Estimated by a model fitted to DFT

m-HfO2, nearest-neighbor pair of a Zr_Hf substitution and Mn substituting for Hf | ML-predicted HSE06 | fixed-charge binding energy for Mn_Hf(0) + Zr_Hf(0) → Mn_Hf–Zr_Hf(0) 0.01 eV
CdTe (F-43m), Sn migration by the vacancy mechanism, zinc-blende, on Cd's site, paired with a vacancy of Cd, charge 0 | ML-r2SCAN | hopping barrier for long-range diffusion 1.46 eV
3C-SiC, complex formed by an interstitial copper atom and an interstitial vanadium atom | surrogate DFT-HSE06 | pairing energy (neutral defects, energy cost of separating the pair) 1.32 eV
diamond, P in place of one C atom next to interstitial K | estimated HSE06 | binding energy in the neutral charge state 1.08 eV
HfZrO4 (Pc), Zn at a site normally held by Hf adjacent to the Cu_Zr substitutional defect, an ordered alloy | ML-estimated HSE06 | E_B (neutral) 1.1 eV
BN (F-43m), one Li atom in an interstitial position with Sb on the B sublattice as its nearest neighbour | surrogate HSE06 | energy gain upon Sb_B(0) + Li_i(+1) → Sb_B–Li_i(+1) 1.27 eV
GaP (F-43m), interstitial sulfur diffusion, zinc-blende, charge 0 | estimated r2SCAN | long-range migration barrier 0.86 eV
InGaZnO4 (P2/m), nearest-neighbor pair of K substituting for Zn and F in place of one O atom, an ordered alloy | ML-estimated HSE06 | binding energy (positive if they attract) (F_O(+1) + K_Zn(+1) → F_O–K_Zn(+2)) 0.32 eV
cubic Y2O3 (Ia-3), first-neighbour pair formed by a vacancy left by a missing Y atom and one La atom in place of a host Y atom | estimated HSE06 | binding energy associated with La_Y(0) + v_Y(-3) → La_Y–v_Y(-3) 0.15 eV
bixbyite In2O3 (Ia-3), F on O's site next to Ga on O's site | ML-predicted HSE06 (remark: shallow levels aren't counted) | thermodynamic +6/+4 level above the valence band 1 eV
fluorite CaF2, nearest-neighbor pair of Zn replacing a Ca atom and Mg on the Ca site | surrogate HSE06 (remark: shallow levels aren't counted) | 0/-2 thermodynamic level (from VBM) 8.08 eV
hafnon, HfSiO4, Sn-on-Hf substitution and Ba at a site normally held by Si on neighbouring sites | ML-estimated HSE06 (remark: shallow levels aren't counted) | distance of the +2/+1 level below the conduction band 6.66 eV
rutile SnO2, first-neighbour pair formed by Mn substituting for Sn and the As_O substitutional defect | ML-HSE06 (remark: shallow levels aren't counted) | transition level above valence band (+2/0) 1.96 eV
zinc-blende ZnSe, F on Se's site next to Mg on Zn's site | estimated HSE06 | binding energy in the neutral charge state 0.46 eV
wurtzite AlN, nearest-neighbour pair of the P_Al substitutional defect and substitutional O on the N site | estimated HSE06 (remark: shallow levels aren't counted) | thermodynamic +1/-1 level above the valence band 4.28 eV
bulk 2H-WS2, C_S-Mo_W complex | ML-estimated HSE06 | complex binding energy, C_S(0) + Mo_W(0) → C_S–Mo_W(0) -0.06 eV
quartz (SiO2) (P3221), As on the Si sublattice directly beside Li on the Si sublattice | surrogate HSE06 | energy lowering upon pairing, As_Si(+1) + Li_Si(0) → As_Si–Li_Si(+1) 1.27 eV
SrTiO3 (I4/mcm), interstitial Zr diffusion, tetragonal, charge +2 | surrogate r2SCAN | migration barrier 1.96 eV
cubic InP (F-43m), Mo on In's site next to Na on In's site | surrogate HSE06 | binding energy when E_F lies at the conduction band's bottom 0.46 eV
rhombohedral LaAlO3 (R-3c), B_La-K_i complex | ML-estimated HSE06 (remark: shallow levels aren't counted) | -1/-2 thermodynamic level below the CBM 0.35 eV
zinc-blende GaSb (F-43m), complex of Zn on the Ga site and a Na atom at an interstitial site | surrogate HSE06 | stabilization energy of the pair in Zn_Ga(-1) + Na_i(+1) → Zn_Ga–Na_i(0) 0.32 eV
cubic BAs (F-43m), Al on B's site next to C on As's site | estimated HSE06 | binding energy for E_F pinned at the conduction band's bottom 0.59 eV
monoclinic ZrO2, I on the O site beside B replacing a Zr atom | ML-HSE06 (remark: shallow levels aren't counted) | transition level above valence band (+4/+2) 0.77 eV
silicon, Mg_Si-Cu_i complex | ML-estimated HSE06 (remark: shallow levels aren't counted) | E_C − ε(0/-1) 0.72 eV
α-Al2O3 (R-3c), interstitial Li atom paired with Ta occupying one Al site at nearest-neighbour distance | surrogate HSE06 | binding energy (positive if they attract) (Ta_Al(-2) + Li_i(+1) → Ta_Al–Li_i(-1)) 1.96 eV
fluorite CeO2, one Fe atom in an interstitial position paired with one N atom in place of a host O atom at nearest-neighbour distance | estimated HSE06 (remark: shallow levels aren't counted) | depth of the 0/-1 level below the CBM 0.31 eV
rock-salt MgO, Ti on Mg's site next to interstitial C | ML-HSE06 (remark: shallow levels aren't counted) | thermodynamic charge transition level (+2/+1) from the valence band 2.92 eV
β-Ga2O3, complex of Be substituting for Ga and Nb substituting for Ga | estimated HSE06 (remark: shallow levels aren't counted) | location of ε(0/-1) above the valence band edge 4.05 eV
2H-WSe2 (P63/mmc), cadmium substituting for tungsten paired with cadmium in place of one tungsten atom | estimated HSE06 | binding energy with the Fermi level at the conduction band's bottom -1.28 eV
bulk 2H-MoS2, As_Mo substitutional defect and a vacancy left by a missing Mo atom on neighbouring sites | ML-estimated HSE06 (remark: shallow levels aren't counted) | -1/-2 level, VBM-referenced 0.88 eV
diamond-cubic Ge, interstitial Cu directly beside Mn at an interstitial site | estimated HSE06 | complex binding energy for total charge +1 0.39 eV
TiO2 (I41/amd), interstitial F atom, q = +1, anatase | estimated r2SCAN | migration enthalpy 1.55 eV